Crystal	Symmetry	Functional	Atomisation energy per atom including spin-orbit effects [eV per atom]
Sn3SbTe2	Immm	ML-r²SCAN+rVV10	2.96